Approximate values: calculated results with some random noise added.

The E<sub>f</sub>^vac obtained with approximate r²SCAN for V<sub>Rh</sub>-mediated Mo<sub>Rh</sub> diffusion in Rh is 1.97 eV.
Question: For GaAs0.3125P0.6875/GaP on GaP(001), what is the VBO (GaAs<sub>0.3125</sub>P<sub>0.6875</sub> − GaP) in approximate HSE06 + SOC? Answer: about 0.3 eV.
Within approximate LDA (VASP, mesh ang: 32), the energy of segregation per defect for Co Σ9(114) GB (structure 2) + 2C_i (sites 1 and 3) comes to about -0.18 eV.
At the approximate r2SCAN (VASP, unrelaxed) level, the electron Schottky barrier shift Δφ<sub>Bn</sub> for the As-for-Ge substitution at plane 4, site 3 (1 Ge + 3 Si coordination) in a-Ti<sub>0.50</sub>(Si,Ge)0.50-on-Si<sub>0.5</sub>Ge<sub>0.5</sub> contact sample 2 is -0.5 eV.
Note on In0.0625Al0.9375P/GaP on GaP(001): CBO (GaP − In<sub>0.0625</sub>Al<sub>0.9375</sub>P) with approximate HSE06 + SOC is about 0.36 eV.
Our approximate r²SCAN estimate of the site-energy difference ΔE (Al<sub>0.5</sub>Ga<sub>0.5</sub>As interior − GaAs interior) for the B-on-Al or B-on-Ga substitutional defect at the interface of Al<sub>0.5</sub>Ga<sub>0.5</sub>As on (001) GaAs (1.56×10¹⁴ atoms/cm²) is about 0.0 eV.
This section concerns V<sub>Sc</sub>-mediated Y<sub>Sc</sub> diffusion in Sc<sub>2</sub>O<sub>3</sub> (No. 206, bixbyite, -3 charge state), whose E<sub>m</sub> (3D, upper bound) in approximate r²SCAN is about 2.87 eV.
The approximate r²SCAN number for the E<sub>seg</sub> (relative to bulk In<sub>0.5</sub>Al<sub>0.5</sub>As) of Bi_As at the In<sub>0.5</sub>Al<sub>0.5</sub>As/In<sub>0.5</sub>Ga<sub>0.5</sub>As(001) interface (1.44×10¹⁴ atoms/cm²) is about -0.19 eV.
Result for the B<sub>Be</sub>-V<sub>Be</sub> complex in wurtzite BeO, approximate HSE06 level, metastable charge-state transition level (−/2−) under the CBM: about 0.36 eV.
Approximate HSE06 predicts the segregation energy relative to bulk germanium for the H interstitial at the interface between the Ge layer and the underlying Si<sub>0.25</sub>Ge<sub>0.75</sub>(001) (1.59×10¹⁴ atoms/cm²) (remark: the alloy is an ordered stand-in) to be about -0.1 eV.
Evaluating the electron Schottky barrier shift Δφ<sub>Bn</sub> for Se for Ge in the film (site 5, with 3 Ti, 1 Ge and 1 Si as neighbours) at a contact of amorphous Ti0.50(Si,Ge)0.50 on Si0.5Ge0.5, wide sample 10 with approximate r2SCAN (VASP, relaxed) gives about -0.01 eV.
For an a-TaYO<sub>4</sub>/4H-SiC stack (remark: a learned potential made the glass; this method failed a lab check: barrier for electrons), the conduction band discontinuity (barrier for electrons) at the approximate r2SCAN with hybrid band edges level of theory is about 0.89 eV.
